Estimates, from a fitted model

Table. ML-estimated energy gap [eV].
monoclinic RbV₀.₀₃Mn₀.₉₇C₃N₃ (space group P2₁/c, no. 14), 2.90
monoclinic Os₀.₃₂Ru₀.₆₈AsS (space group P2₁/c, no. 14), 1.10
hexagonal Ba₄Ge₃Se₉Br₂ (space group P6₃, no. 173), 2.03
CdAgPS₄, 2.71
SiC0.97N0.03, 2.66
EuScCuSe₃, 1.40
NaYSe₂, 3.23
K₂Y₂As₂Se₉, 1.69